Surrogate-model predictions:

Calculations on orthorhombic NaAl(VO3)4 (space group No. 36) with ML-r2SCAN meta-GGA yield a r2SCAN-calculated gap in the absence of spin-orbit effects of 2.82 eV.
Calculations on orthorhombic RbAg2Cl3 (space group No. 71) with ML-r2SCAN with spin–orbit coupling yield a SOC-corrected r2SCAN band gap of 1.97 eV.
With ML-DD-RSH-CAM, we obtain for Bi on Pd's site in BiLiPdSe3 (space group P212121) (remark: further charges may be stable) a charge-state transition level (0/−) under the CBM of 0.28 eV.
Calculations on orthorhombic MgScAlSe4 (space group No. 74) with ML-r2SCAN meta-GGA yield a P-wave velocity VP of 5.18 km/s.
Calculations on orthorhombic Sr15SeO13 (space group No. 74) with ML-r2SCAN meta-GGA yield a C13 of 49 GPa.
With ML-r2SCAN meta-GGA, we obtain for rhombohedral Ca2Mn2O2SeTe (space group No. 166) a highest spin moment in any atom-centred sphere of 4.04 Bohr magnetons.
Calculations on ZnPbF4 (space group P1) with ML-r2SCAN meta-GGA yield a phonon free energy Fph(200 K) of 16.9 meV/atom.
With ML-r2SCAN+U, we obtain for FeNbO4 (space group Cmcm) a Debye temperature from the mean phonon frequency of 720 K.